Approximate values from a learned model for known or invented materials (not calculations)

[ML-r2SCAN+rVV10] amorphous Ba52Fe48 at 2.053 g/cm³ (remark: a learned potential made the glass): elastic modulus (E) = 23 GPa
[ML-r2SCAN+rVV10] germanium-antimony-tellurium-selenium glass (46 at.% Ge, 13 at.% Sb, 25 at.% Te and 16 at.% Se) (remark: a learned potential made the glass): ΔEf = 0.0 eV atom⁻¹
[ML-DFT (r2SCAN)] Cs1 Ge1 O2 Rb1 S1 (C2/m): E_form = -1.7 eV atom⁻¹
[ML-r2SCAN+rVV10] Cr2 Cu1 Rh1(221) surface (Cmme): workfunction = 4.6 eV
[ML-RPBE] ZrN (Fm-3m), (100) surface: DFT-RPBE CO adsorption energy = -0.7 eV
[ML-r2SCAN+rVV10] CsNaSe (P4/nmm): directionally averaged lattice thermal conductivity κl at 300 K for a monoisotopic composition (Peierls–Boltzmann equation, r2SCAN) = 1.5 W m⁻¹ K⁻¹
[ML-r2SCAN+rVV10 with HSE06 band edges] orthorhombic Ag₃PS₄(010)/tetragonal AuI(001): Ev(Ag₃PS₄) - Ev(AuI) = -0.7 eV
[ML-DFT (r2SCAN)] Nb15Al5Co2Pd15 (P-42m): E_form = -0.4 eV atom⁻¹
[ML-DFT (r2SCAN)] europium aluminum borate (C2), neutral v_O center, O-rich: E_f = 3.2 eV
[ML-r2SCAN+U, with HSE06's ε∞] lithium magnesium phosphate (Pnma): static dielectric constant κ = 7
[ML-HSE06 + SOC] junction between In₀.₅Al₀.₁₂₅Ga₀.₃₇₅P and InₓAl₁₋ₓAs (x = 0.125), coherently strained to (110)-oriented AlAs₀.₈₇₅P₀.₁₂₅ (remark: this method failed a lab check): Ec(In₀.₁₂₅Al₀.₈₇₅As) - Ec(In₀.₅Al₀.₁₂₅Ga₀.₃₇₅P) = -0.2 eV
[ML-DFT (r2SCAN)] PdGa5 on Si(001): interfacial energy = 0.7 J/m²
[ML-DFT (r2SCAN)] NbVPt2 (P4/mmm): room-temperature resistivity = 14 micro-ohm cm
[ML-r2SCAN+rVV10] 1L-PbI₂ contacted by ZrSiS: unrelaxed interfacial cleavage energy = 0.2 J/m²
[ML-DFT (r2SCAN)] solid solution of selenium in ruthenium at a temperature of 750 K: Gibbs free energy of grain boundary segregation = -1.2 eV
[ML-DFT (r2SCAN)] Ag1 O4 Sc1 Zn2(112̄0) surface (P3̄m1), from the bulk band edges: ionization energy = 5.2 eV
[ML-DFT (r2SCAN)] Au8 Bi3 Cr1 Mg12 (C2/m): shear elastic modulus = 24 GPa
[ML-hybrid DFT (HSE06)] C8H10I2MnN4O2 (C2/c), (110) surface, from the bulk band edges: ionization energy = 5.9 eV
[ML-DFT (r2SCAN)] Co18 Fe3 Ta4 Y1 (P4/mmm): ωp = 2.6 eV
[ML-r2SCAN with HSE06 band edges] zinc germanium nitride (Pna2₁), v_Ge center (remark: further charges may be stable): charge-state transition level (+1/0) referenced to the VBM = 1.8 eV
[ML-DFT (r2SCAN)] Pd2 Sb1 Ti2 (P4/mbm): ωp = 2.8 eV
[ML-hybrid DFT (HSE06)] K₂Co(H₂P₂O₇)₂·2H₂O (P1̄): high-frequency dielectric constant = 2.3
[ML-r2SCAN+rVV10 with HSE06 band edges] film of Rh(001) on WO₃(1̄01) (monoclinic tungsten trioxide type): n-type Schottky barrier = 0.1 eV
[ML-DFT (r2SCAN)] Ag3 Ba1 Te3(0001) surface (P6₃/m): γ_surf = 0.2 J/m²